Neural-network predictions for materials that may not exist (not simulated directly).

We ran ML-r2SCAN meta-GGA on a pair of Ag_As and As_Ag antisite defects in Ag₉As₃S₈O₄ in P2 (charge: 0) and found that its swap energy ΔE_swap for two nearby atoms is 2.23 eV.
We ran ML-r2SCAN meta-GGA on a pair of Pt_Ge and Ge_Pt antisite defects in Si₂GePd₆Pt₃ in Pmmn (charge: 0) and found that its swap energy ΔE_swap for two nearby atoms is 1.56 eV.
When Sr and Zn on each other's sites in SrAg9Zn2 in I41/amd (charge: 0) is calculated with ML-r2SCAN meta-GGA, the swap energy ΔE_swap for two nearby atoms is 1.77 eV.
We ran ML-r2SCAN meta-GGA on a pair of Nb_Sr and Sr_Nb antisite defects in layered perovskite Sr₂Nb₂O₇ in Cmc2₁ (charge: 0) and found that its swap energy ΔE_swap for two nearby atoms is 3.75 eV.
We ran ML-r2SCAN meta-GGA on a pair of Y_C and C_Y antisite defects in Y₂C₃Sb in P2₁/c (charge: 0) and found that its swap energy ΔE_swap for two nearby atoms is 6.15 eV.
When a pair of Ga_Cu and Cu_Ga antisite defects in Cu₂Ga₃ in P-3m1 (charge: 0) is calculated with ML-r2SCAN meta-GGA, the swap energy ΔE_swap for two nearby atoms is 0.79 eV.
We ran ML-r2SCAN meta-GGA on Si and Eu on each other's sites in EuPd2Si2 in I4/mmm (charge: 0) and found that its swap energy ΔE_swap for two nearby atoms is 4.25 eV.
We ran ML-r2SCAN meta-GGA on Cd and As on each other's sites in Cd3AsS4 in I-42m (charge: 0) and found that its swap energy ΔE_swap for two nearby atoms is 0.24 eV.